ML-r2SCAN+rVV10 gives Ra3Sr3PoTeSe4 (C2/c, no. 15) a Debye temperature of the mean phonon frequency of 175 K.
ML-r²SCAN gives TlCu3S2 (Pmmn, no. 59) a Debye temperature of the mean phonon frequency of 277 K.
ML-r2SCAN+rVV10 predicts that W2TeSe3 (P-6m2, no. 187) has a Debye temperature of the mean phonon frequency of 340 K.
ML-r²SCAN predicts that CaSrSi (Pnma, no. 62) has a Debye temperature of the mean phonon frequency of 288 K.
ML-r2SCAN+rVV10 predicts that Ta2TiGa6Te18 (Cm, no. 8) has a Debye temperature of the mean phonon frequency of 236 K.
ML-r2SCAN+U predicts that Sr3YAl2O8 (P1) has a Debye temperature of the mean phonon frequency of 643 K.
ML-r²SCAN gives Si4SeS7 (P-3) a Debye temperature of the mean phonon frequency of 557 K.
ML-r2SCAN+rVV10 gives BaSrAs2 (P-6m2, no. 187) a Debye temperature of the mean phonon frequency of 220 K.